Task: estimate the ML-DFT-r2SCAN result for orthorhombic Ni2YSr (#38).
Answer: elastic constant (C44) 23 GPa

Q: What does ML-DFT-r2SCAN give for SrSb3Ge (I4mm)?
A: The sunlight absorbed by an opaque piece is 39 %.

Task: estimate the ML-r²SCAN+rVV10 result for hexagonal NbN(10-10) on LaSe(100).
Answer: contact potential 3.3 eV

Task: estimate the ML-DFT-r2SCAN result for tetragonal RhInCa (#129).
Answer: resistivity times mean free path 25 ×10⁻¹⁶ Ω m²

Task: estimate the ML-DFT-r2SCAN result for rhombohedral Co3Ta (#160).
Answer: lowest plasma frequency 2.5 eV

Q: What does ML-DFT-r2SCAN give for rhombohedral Rh4Hf3Y (#166)?
A: The cohesive energy with spin-orbit coupling is 6.3 eV/atom.

Q: What does ML-DFT-r2SCAN give for W5IrP18 (P3m1)?
A: The lead of parallel spins over the best other order is -1 meV per magnetic atom.

Q: What does ML-DFT-r2SCAN give for cubic Sn12RhSc4 (#229)?
A: The sunlight absorbed by an opaque piece is 32 %.

Task: estimate the ML-DFT-r2SCAN result for hexagonal Pd2K (#194).
Answer: rms Fermi velocity 4.0 ×10⁵ m/s

Task: estimate the ML-DFT-r2SCAN result for rhombohedral technetium(III) oxide (#148).
Answer: width of hyperbolic range 0.00 eV

Q: What does ML-r²SCAN+rVV10 give for AlS (C2/m)?
A: The isochoric specific heat at 298 K is 0.69 J/(g K).

Task: estimate the ML-DD-r²SCANH with spin-orbit coupling result for tetragonal MoPbS4 (#88).
Answer: excess of the least direct gap over the band gap by DD-r2SCANH 0.15 eV

Task: estimate the ML-DFT-r2SCAN result for rhombohedral ordered Zn4Si0.5Sn0.5Ag2 (#166).
Answer: lowest plasma frequency 4.8 eV

Q: What does ML-DFT-r2SCAN give for BaCaTi2N4 (Cmcm)?
A: The hydrostatic bulk modulus is 129 GPa.

Q: What does ML-DFT-r2SCAN give for orthorhombic NiMg2La (#63)?
A: The permittivity at 633 nm (ε1) is -5.

Task: estimate the ML-DFT-r2SCAN result for BaMgPd2Ga2 (P-3m1).
Answer: least unscreened plasma energy over polarisations 2.0 eV